Machine-learning estimates, not calculations

surrogate HSE06 predicts that the Be_Mo-Re_Mo pair in molybdenite (MoS2) [P63/mmc] (remark: shallow levels aren't counted) has a ε(0/-1) referenced to the valence band edge of 0.18 eV.

ML-predicted HSE06 predicts that a single Ga atom replacing Al as a nearest neighbour of the La-on-Al substitution in θ-Al2O3 (remark: shallow levels aren't counted) has a location of ε(+2/+1) above the valence band edge of 0.17 eV.

ML-HSE06 gives the 1NN complex of Y occupying one Ga site with Ba at a site normally held by Ga in wurtzite GaN (remark: shallow levels aren't counted) a thermodynamic charge transition level (0/-1) from the valence band of 1.06 eV.

estimated HSE06 gives one As atom in place of a host Hf atom immediately neighbouring substitutional Na on the Hf site in HfSiO4 [I41/amd] (remark: shallow levels aren't counted) a transition level for +1/0 relative to the VBM of 0.56 eV.

ML-HSE06 predicts that the nearest-neighbour configuration of a single Co interstitial and one C atom in place of a host O atom in cuprite (Cu2O) (remark: shallow levels aren't counted) has a +1/0 charge-state transition energy above the VBM of 0.6 eV.

estimated HSE06 gives Te on the O sublattice with Cl at a site normally held by O as its nearest neighbour in beta-Ga2O3 [C2/m] (remark: shallow levels aren't counted) an energy of the +3/+1 transition above the valence band top of 1.37 eV.

ML-predicted HSE06 gives a pair made of vanadium incorporated on the Si sublattice and an interstitial K atom in 4H-SiC (remark: shallow levels aren't counted) a (2+/+) defect level above the top of the valence band of 0.66 eV.

ML-HSE06 gives In on the Ge site next to Mg on the Ge site in rutile GeO2 (remark: shallow levels aren't counted) a -1/-2 level, VBM-referenced of 1.39 eV.

ML-predicted HSE06 gives the Cr_i-K_i pair in C [Fd-3m] (remark: shallow levels aren't counted) a position of the 0/-1 level above the VBM of 5.13 eV.

ML-estimated HSE06 predicts that P on Ge's site next to Se on Si's site in zinc-blende SiGe (an ordered alloy) (remark: shallow levels aren't counted) has an energy of the 0/-1 transition above the valence band top of 1.06 eV.

surrogate HSE06 gives one W atom in place of a host Zr atom adjacent to In on the Zr sublattice in m-ZrO2 (remark: shallow levels aren't counted) a ε(-1/-2) above the valence band maximum of 5 eV.

ML-estimated HSE06 predicts that a complex of interstitial Mn and C at a site normally held by O at nearest-neighbour separation in hexagonal La2O3 (remark: shallow levels aren't counted) has a transition level for +1/0 relative to the VBM of 3.29 eV.

ML-estimated HSE06 predicts that Sb on Ga's site next to interstitial Cr in cubic GaAs (remark: shallow levels aren't counted) has a ε(+3/+2) above the valence band maximum of 0.26 eV.

ML-predicted HSE06 predicts that interstitial N in the first coordination shell of the Mg_Si substitutional defect in quartz (SiO2) [P3221] (remark: shallow levels aren't counted) has a thermodynamic charge transition level (-2/-3) from the valence band of 5.88 eV.

ML-predicted HSE06 gives the first-neighbour pair formed by the N_i defect and substitutional Cu on the Hf site in monoclinic HfO2 (remark: shallow levels aren't counted) a transition level above valence band (-1/-2) of 3.08 eV.

ML-estimated HSE06 gives the first-neighbour pair formed by one Sc atom in place of a host Zn atom and a vacancy left by a missing Ga atom in InGaZnO4 [P2/m] (an ordered alloy) (remark: shallow levels aren't counted) a transition level above valence band (+1/-1) of 1.29 eV.

ML-predicted HSE06 predicts that a H_i interstitial beside a Be_i interstitial in HfZrO4 [Pc] (an ordered alloy) (remark: shallow levels aren't counted) has a ε(+3/+1) − E_V of 3.48 eV.

estimated HSE06 gives the Mg_Sc-Nb_Sc complex in cubic Sc2O3 (remark: shallow levels aren't counted) a +1/0 thermodynamic level (from VBM) of 4.03 eV.

estimated HSE06 gives As on In's site next to Mo on In's site in bixbyite In2O3 (remark: shallow levels aren't counted) a +5/+4 thermodynamic level (from VBM) of 1.05 eV.

ML-estimated HSE06 gives an O interstitial beside a missing N atom in β-Si3N4 (remark: shallow levels aren't counted) a +1/-1 thermodynamic level (from VBM) of 1.88 eV.

surrogate HSE06 gives a complex of the V_Si defect and a single Cu interstitial at nearest-neighbour separation in silicon (remark: shallow levels aren't counted) a (0/-1) level measured from the valence band maximum of 0.66 eV.

surrogate HSE06 predicts that P replacing an As atom paired with substitutional Ti on the B sublattice in zinc-blende BAs (remark: shallow levels aren't counted) has a +1/0 level, VBM-referenced of 0.94 eV.

surrogate HSE06 gives Ge on Mg's site next to interstitial O in rock-salt MgO (remark: shallow levels aren't counted) a position of the +2/0 level above the VBM of 3.29 eV.

estimated HSE06 gives the Mo_Y-Ni_Y complex in cubic Y2O3 (remark: shallow levels aren't counted) a -3/-4 level, VBM-referenced of 5.54 eV.